{"formula": "P-3m1 MgO2H2(0001) on P2/c ScTaO4(010)", "xc": "ML-r2SCAN+rVV10 with HSE06 band edges", "valence offset (film less substrate) [eV]": 0.29}
{"formula": "LiB3O5(100)/4H SiC(11-20) stack", "xc": "ML-r2SCAN+rVV10 with HSE06 band edges", "valence offset (film less substrate) [eV]": -3.55}